Learned estimates of DFT results for materials that may not exist.

Hf₂NbFe (No. 44)
functional: ML-r2SCAN
ρ(300 K): 38.3 uOhm cm

Dy₂Ag₂SnGe (No. 121)
functional: ML-r2SCAN
ρ(300 K): 52 uOhm cm

LiCd₂Ag (No. 225)
functional: ML-r2SCAN
ρ(300 K): 6.2 uOhm cm

SiPb2 (Fddd)
functional: ML-r2SCAN
ρ(300 K): 47 uOhm cm

YGaAl (No. 62)
functional: ML-PBEsol+SOC
ρ(300 K): 35.1 uOhm cm

HfCo₂Ge₂ (No. 139)
functional: ML-PBEsol+SOC
ρ(300 K): 23.3 uOhm cm

Ca₄Au₃Bi (No. 139)
functional: ML-r2SCAN
ρ(300 K): 36.1 uOhm cm

MgZn2 (I4/mmm)
functional: ML-r2SCAN
ρ(300 K): 6.8 uOhm cm

SrAg₂GaS₄ (No. 121)
functional: ML-r2SCAN
ρ(300 K): 69 uOhm cm

TiAs (P63/mmc)
functional: ML-r2SCAN
ρ(300 K): 37.3 uOhm cm

YTi₃N₄ (No. 3)
functional: ML-PBEsol
ρ(300 K): 40.1 uOhm cm

CrMoIr₄Rh₁₀ (No. 123)
functional: ML-r2SCAN
ρ(300 K): 12.6 uOhm cm

YMgZn₄ (No. 216)
functional: ML-PBEsol+SOC
ρ(300 K): 19.8 uOhm cm

LaZnBi₂ (No. 129)
functional: ML-PBEsol+SOC
ρ(300 K): 44.6 uOhm cm

ScRh₃Cr (No. 221)
functional: ML-r2SCAN
ρ(300 K): 24.9 uOhm cm

Y₂Al₆Ga₃Fe₃ (No. 83)
functional: ML-r2SCAN
ρ(300 K): 73 uOhm cm

Ba₃Sb₂Cu₂ (No. 166)
functional: ML-PBEsol
ρ(300 K): 80 uOhm cm

Y3Hf3CuAu2 (R-3m)
functional: ML-r2SCAN
ρ(300 K): 98 uOhm cm

BeAl₂B₂ (No. 65)
functional: ML-r2SCAN
ρ(300 K): 6.5 uOhm cm

Al₄SiC₂ (No. 14)
functional: ML-r2SCAN
ρ(300 K): 41.2 uOhm cm

InWO₃ (No. 221)
functional: ML-r2SCAN
ρ(300 K): 29.7 uOhm cm

PdAgAu (No. 44)
functional: ML-r2SCAN
ρ(300 K): 3.29 uOhm cm

BaRh₅As₃ (No. 63)
functional: ML-r2SCAN
ρ(300 K): 104 uOhm cm

Au₂VSb (No. 140)
functional: ML-PBEsol+SOC
ρ(300 K): 73 uOhm cm

BiCu2Al3 (P6/mmm)
functional: ML-r2SCAN
ρ(300 K): 12.1 uOhm cm

Pr₂GaCu (No. 11)
functional: ML-r2SCAN
ρ(300 K): 126 uOhm cm

LaCu₂O₄ (No. 65)
functional: ML-r2SCAN
ρ(300 K): 38.9 uOhm cm

IrMo₃ (No. 225)
functional: ML-r2SCAN
ρ(300 K): 25.9 uOhm cm

SnNi4 (Pm-3m)
functional: ML-r2SCAN
ρ(300 K): 18.3 uOhm cm

LiZr₄Co₂CO₆ (No. 194)
functional: ML-PBEsol
ρ(300 K): 78 uOhm cm

Hf₃Nb₂V₃B₃C₃ (No. 111)
functional: ML-r2SCAN
ρ(300 K): 31.4 uOhm cm

V₅Nb₃N (No. 193)
functional: ML-PBEsol+SOC
ρ(300 K): 73 uOhm cm